Estimates for ideal, clean interfaces

## cubic TiC(100) with a cubic NdS(100) overlayer
surrogate r2SCAN+rVV10 results
work of separation per unit area: 1.26 J/m²